Estimates, from a fitted model

# ML-estimated elastic constant c44 [GPa]; ML-estimated Young's modulus [GPa]; ML-estimated enthalpy of formation [eV atom⁻¹]; ML-estimated bulk modulus [GPa]
Bi1.95Ho0.05Te3: 25.8 47 -0.19 34.5
cubic SiRu₃ (space group Pm3̄m): 139 300 -0.23 271
Tm0.8Ce1.2Ni2In: 41.4 90 -0.51 77
K₇Ba₃Mn₂F₂₁: 14.4 41 -3.3 34.5
ZrBr4: 5.0 16 -1.6 10.6
Fe₂₃Sb₆: 42.7 120 -0.01 111
La₁.₅Sr₀.₅CuO₄: 67 180 -2.8 124
Fe₀.₂Pd₀.₈: 90 170 -0.12 184